ML-r2SCAN predicts that a film of largely disordered NiZr on zirconia (remark: a learned potential made the glass; this method failed a lab check) has an EWF of 3.64 eV. ML-r2SCAN gives crystalline MoW on amorphous HfO2 with 4.5 O/nm² between them (remark: a learned potential made the glass; this method failed a lab check) an EWF of 4.20 eV.